# Predictions of a model fitted to DFT for possibly hypothetical materials

Calculations on the RhTe2/single-layer ZrNCl junction with ML-r2SCAN+rVV10 yield a unrelaxed work of separation of 0.22 J/m².